# Properties predicted by machine learning

amorphous Zn₀.₉Ge₀.₁O₁.₁/GaN interface
functional: ML-r2SCAN with hybrid band edges
remark: a learned potential made the glass; this method failed a lab check
conduction band offset (CBO, barrier for electrons): -0.4 eV

amorphous YTaO₄/SiGe interface
functional: ML-r2SCAN with hybrid band edges
remark: a learned potential made the glass; this method failed a lab check
conduction band offset (CBO, barrier for electrons): 1.6 eV

amorphous Al₀.₆Hf₀.₄O₁.₄₆N₀.₁₆/InAs interface
functional: ML-r2SCAN with hybrid band edges
remark: a learned potential made the glass; this method failed a lab check
conduction band offset (CBO, barrier for electrons): 3.4 eV

amorphous Ta₀.₇Sc₀.₃O₂.₂/GaN interface
functional: ML-r2SCAN with hybrid band edges
remark: a learned potential made the glass; this method failed a lab check
conduction band offset (CBO, barrier for electrons): 1.5 eV

amorphous Si0.8Ti0.2O1.45N0.36 on GaN
functional: ML-r2SCAN with hybrid band edges
remark: a learned potential made the glass; this method failed a lab check
conduction band offset (CBO, barrier for electrons): 2.1 eV

amorphous Ge0.8Hf0.2O1.22N0.52 on GaN
functional: ML-r2SCAN with hybrid band edges
remark: a learned potential made the glass; this method failed a lab check
conduction band offset (CBO, barrier for electrons): 0.9 eV

amorphous AlBO₃/InP interface
functional: ML-r2SCAN with hybrid band edges
remark: a learned potential made the glass; this method failed a lab check
conduction band offset (CBO, barrier for electrons): 4.0 eV

amorphous La₀.₆Si₀.₄O₁.₇/AlGaAs₂ interface
functional: ML-r2SCAN with hybrid band edges
remark: a learned potential made the glass; this method failed a lab check
conduction band offset (CBO, barrier for electrons): 1.9 eV

amorphous Tm₀.₉Nb₀.₁O₁.₆/InGaAs₂ interface
functional: ML-r2SCAN with hybrid band edges
remark: a learned potential made the glass; this method failed a lab check; 4f levels left out
conduction band offset (CBO, barrier for electrons): 2.6 eV

amorphous Al₀.₇Sc₀.₃O₁.₀₉N₀.₂₇/Ge interface
functional: ML-r2SCAN with hybrid band edges
remark: a learned potential made the glass; this method failed a lab check
conduction band offset (CBO, barrier for electrons): 2.5 eV

amorphous La₀.₆Al₀.₄O₁.₅/ML WSe₂ interface
functional: ML-r2SCAN with hybrid band edges
remark: a learned potential made the glass; this method failed a lab check
conduction band offset (CBO, barrier for electrons): 2.8 eV

amorphous Sm₀.₉Al₀.₁O₁.₅/Ge interface
functional: ML-r2SCAN with hybrid band edges
remark: a learned potential made the glass; this method failed a lab check; 4f levels left out
conduction band offset (CBO, barrier for electrons): 2.5 eV

amorphous Si0.8Nd0.2O1.9 on monolayer WS2
functional: ML-r2SCAN with hybrid band edges
remark: a learned potential made the glass; this method failed a lab check; 4f levels left out
conduction band offset (CBO, barrier for electrons): 2.5 eV

amorphous Ti₀.₇Ta₀.₃O₁.₅₆N₀.₃₉/InAs interface
functional: ML-r2SCAN with hybrid band edges
remark: a learned potential made the glass; this method failed a lab check
conduction band offset (CBO, barrier for electrons): 1.8 eV

amorphous Ta₂Zr₂O₉/ML WSe₂ interface
functional: ML-r2SCAN with hybrid band edges
remark: a learned potential made the glass; this method failed a lab check
conduction band offset (CBO, barrier for electrons): 0.6 eV

amorphous Hf₀.₆La₀.₄O₁.₈/4H-SiC interface
functional: ML-r2SCAN with hybrid band edges
remark: a learned potential made the glass; this method failed a lab check
conduction band offset (CBO, barrier for electrons): 0.6 eV